Estimates, from a fitted model

# ML-estimated Debye temperature [kelvin]
Zr-Ni-Fe compound Zr2Ni0.84Fe0.16 is 224
YbAl0.2Ni4.8 is 365
Ni2SnPt is 328
Na2MnTlNi2F9 is 356
Mn2SiPd is 353
Zr1.11Cr1.89 is 357
lanthanum zinc mercury sulfide (La2Zn0.85Hg0.15S4) is 272
Tb-Ni-Sn compound Tb5Ni2Sn4 is 265